Estimates, from a fitted model

Table. ML-estimated forbidden gap [eV].
KNb2PS10 is 1.8
Cd2SiS4 is 3.1
Cs2GeAg2S4 is 3.0
Sn0.94Sb0.06C is 1.4
AgBaTeS3F is 2.0
Sn6NiTe10 is 0.29
AgIn0.85Ga0.15TeSe is 1.1
KInTe1.9Ir0.1O6 (Pnma, no. 62) is 3.5